Estimates, from a fitted model

For each compound: ML-estimated band gap energy [eV]; ML-estimated static dielectric constant; ML-estimated polycrystalline bulk modulus [gigapascals]; ML-estimated highest optical mode frequency [cm^-1]; ML-estimated thermal conductivity [W/(m K)]
Ca₃CuPtO₆ = 1.8, 12.0, 120, 657, 1.93
BaPr₂HgO₅ = 3.2, 23.3, 100, 611, 1.40
CsHgH₃ = 4.1, 9.5, 10, 1418, 1.20
CdGeN₂ (cadmium germanium nitride) = 2.2, 11.1, 160, 809, 21.0
Sr2V3Te5O18 = 2.4, 16.2, 50, 871, 1.32
As₀.₈₂P₀.₁₈ = 0.29, 18.9, 35, 354, 5.9
CsPb₁.₉₈Hg₀.₀₂Br₅ = 3.6, 21.6, 13, 154, 0.305
Ag₂NiGeSe₄ = 1.0, 13.5, 48, 286, 0.52
Zn₀.₇₄Cd₀.₂₆Te = 2.0, 10.1, 47, 185, 3.29
KSbTe₂ = 0.50, 37.8, 24, 161, 0.80
Ba₃P₁.₉V₀.₁ZnO₉ = 3.8, 12.0, 90, 1086, 2.06
Nd₂FeMoO₆ = 0.43, 21.5, 150, 681, 2.55
CaIn₂Te₄ = 1.2, 16.2, 25, 201, 0.75
TlGaS₁.₉₈O₀.₀₂ = 2.7, 23.0, 33, 429, 0.84
IrAs₁.₉₈Bi₀.₀₂ = 1.0, 24.5, 180, 321, 16.0
Zn2BiAsO6 (space group Cmc21) = 3.1, 14.9, 80, 874, 1.68
HgTeCl = 2.2, 18.8, 24, 258, 0.54
Pb₀.₉₉₆S₀.₉₁₇₇Te₀.₀₄₈₃I₀.₀₃₈ = 0.71, 171, 44, 136, 0.88
Ca₀.₉₉In₀.₀₁O = 6.7, 11.9, 110, 325, 19.6
CuH₂Se₀.₉₆P₀.₀₄O₅ = 3.2, 6.9, 41, 2558, 2.51
BiTiTaO₆ = 3.2, 106, 130, 916, 1.62
RbZn₂AuBr₂O₃ = 3.3, 6.5, 26, 713, 1.34
Y₄GaSbSe₉ = 1.4, 18.4, 57, 267, 0.69
MnHgTe2 = 0.8, 16.7, 36, 177, 1.21